ML-DFT-r2SCAN gives V in Ir at 450 K a free energy of segregation to grain boundaries of -0.15 eV.
ML-DFT-r2SCAN predicts that a neutral La-site vacancy (V_La) in intermetallic La2ZrIn9 (P4/mmm, no. 123) (La-rich) has a defect formation energy of 2.71 eV.
ML-DFT-r2SCAN gives gallium molybdenum oxide (Ga2Mo3O12) (Pbcn, no. 60) (at 300 K) an isotopically pure lattice thermal conductivity of 2.02 W/(m K).
ML-DFT-r2SCAN predicts that Hf4Sc5Al5Co4 (C2/m) has a predicted band gap of 0.00 eV.
ML-r2SCAN+rVV10 predicts that orthorhombic Ba2ZnAs2(110) grown on cubic germanium(110) (remark: this method failed a lab check) has a work of separation of 0.93 J/m².
ML-r2SCAN+rVV10 gives the bismuth(0001)/δ-MoN-structured molybdenum mononitride (10−11) interface (remark: this method failed a lab check) a work of separation of 1.29 J/m².
ML-DFT-r2SCAN gives nickel sulfide (NiS) (P63/mmc, no. 194) (at 300 K) an isotopically pure lattice thermal conductivity of 9.2 W/(m K).
ML-DFT-r2SCAN predicts that Cu2ZnSiSeS3 (Cm) has an electronic permittivity by r2SCAN of 7.08.
ML-r2SCAN+rVV10 predicts that the ruthenium(0001)/α-MoB-structured tungsten monoboride (112) interface (remark: this method failed a lab check) has a work of separation of 4.99 J/m².
ML-r2SCAN+rVV10 predicts that amorphous S37Hf43Sn20 (remark: a learned potential made the glass) has a density of 9.36 g/cm³.
ML-r2SCAN+rVV10 predicts that cubic SrTl(110) grown on cubic yttrium oxide (110) (remark: this method failed a lab check) has a work of separation of 1.15 J/m².
ML-DFT-r2SCAN gives the (0001) surface of YCuNb2O7Br (R-3) (from the bulk band edges) an ionization potential of 7.23 eV.
ML-r2SCAN+rVV10 gives a neutral C-site vacancy (V_C) in C4H20MnAs4Te2 (C2/c, no. 15) (C-rich) a defect formation energy of 0.13 eV.
ML-DFT-r2SCAN gives TiCu2Al/zinc selenide (001) an interface energy of 0.70 J/m².
ML-DFT-r2SCAN predicts that TiCr2/InGaP2(110) has an interface energy of 0.01 J/m².
an ML model of a dielectric-dependent hybrid + spin-orbit coupling predicts that the interface of sodium tantalate with strontium zirconate, (001) orientation, at the in-plane lattice constant of BaTiO3 (remark: this method failed a lab check) has a hole barrier from the first layer into the second of 0.37 eV.
ML-r2SCAN with HSE06's shift predicts that melt-quenched amorphous tin-germanium-selenium (20 at.% Sn, 22 at.% Ge and 58 at.% Se) (remark: a learned potential made the glass; this method failed a lab check) has a predicted Tauc gap of 1.22 eV.
ML-r2SCAN+U gives the (110) surface plane of barium bismuth cobalt oxide (Ba2BiCoO5) (P1, no. 1) an ionization potential of 4.07 eV.
ML-r2SCAN+rVV10 gives lanthanum bismuth selenide (LaBi3Se6) (P21/m, no. 11) a hole mass of 1.12 m_e.
ML-r2SCAN+rVV10 with HSE06 band edges predicts that P-3m1 Sb2Te(0001) on P3121 BaZnO2(0001) (remark: this method failed a lab check) has an electron barrier of 1.65 eV.
ML-DFT-HSE06 gives interstitial Cl in Li2TlBiCl6 (R-3) (remark: further charges may be stable) a transition level above valence band (0/-1) of 1.13 eV.
ML-DFT-HSE06 gives C6H6CuIN2O (P21/c, no. 14) an electronic permittivity of 3.43.
ML-HSE06 + spin-orbit coupling predicts that the interface of Si0.03125Ge0.875Sn0.09375 with AlAs0.25P0.75, (001) orientation, at the in-plane lattice constant of GaAs (remark: this method failed a lab check) has a hole barrier from the first layer into the second of 1.63 eV.
ML-DFT-r2SCAN gives Ga2GeSe (I-42d, no. 122) (at 300 K) an isotopically pure lattice thermal conductivity of 9.9 W/(m K).
ML-r2SCAN on a learned potential's paths predicts that B migration by the vacancy mechanism in Mg2NiCu5B2 (P4/mbm) (path: the easiest) has a migration barrier of 1.59 eV.
ML-DFT-r2SCAN predicts that P at infinite dilution in Mn (P4132, no. 213) has a heat of solution from its element of -0.96 eV.
ML-DFT-r2SCAN gives Cr at infinite dilution in Au a heat of solution from its element of -0.25 eV.
ML-r2SCAN with hybrid band edges gives the amorphous Al0.6Zr0.4O1.03N0.44/InAlAs2 interface (remark: a learned potential made the glass; this method failed a lab check) an electron barrier of 1.27 eV.
ML-DFT-r2SCAN gives Y2MgCo9 (Pmmn) an energy of formation of -0.06 eV per atom.
ML-RPBE predicts that intermetallic CaIrIn5(001) (P4/mmm, no. 123) has an adsorption energy of H by RPBE of 0.08 eV.
ML-r2SCAN with HSE06's shift gives melt-quenched amorphous Mg28.3Y16.1Ta4.4O26.6N24.6 (remark: a learned potential made the glass; this method failed a lab check) a predicted Tauc gap of 3.22 eV.
ML-r2SCAN with HSE06 band edges gives ScPt/β-Ga2O3(001) (remark: this method failed a lab check) an electron barrier of -0.08 eV.